Estimates, from a fitted model

For each compound: ML-estimated lattice constant a [ångströms]; ML-estimated Debye characteristic temperature [K]; ML-estimated formation enthalpy [eV/atom]; ML-estimated volume per atom V₀ [Å³]
Mo0.8532W0.0948Al0.954Si1.098 (#180), 5.08 580 -0.42 14.12
Sn0.02Nb0.98F4 (#141), 5.24 320 -3.09 13.50
Mn2PdSn (#119), 5.40 240 -0.32 16.23
LaAg0.4Au0.6Sb2 (#129), 4.44 230 -0.82 26.1
YRh3B0.05C0.95 (Pm-3m), 4.08 360 -0.54 14.05
YTe4Al8 (#139), 6.29 260 -0.44 24.3
Tm4MgIr0.08Ni0.92 (#216), 13.9 200 -0.28 25.4
NiSc7Te12 (#148), 8.8 230 -1.23 27.7
Ti0.48W0.52B2 (#191), 3.04 790 -0.65 8.37
Sm2Ga9Pt5 (I4/mmm), 6.5 270 -0.78 17.33
ZrPt2Sn (#225), 6.5 180 -0.95 17.73
Mn2.44Au1.56 (#221), 3.48 270 -0.16 16.14
NaTlSe2 (#166), 5.53 160 -0.67 26.1
Ca2AsF (#166), 4.31 360 -2.38 21.8
FeSc(BO3)2 (#148), 5.20 690 -2.75 9.48
Rb3TbCl6 (#225), 10.8 160 -2.42 35.2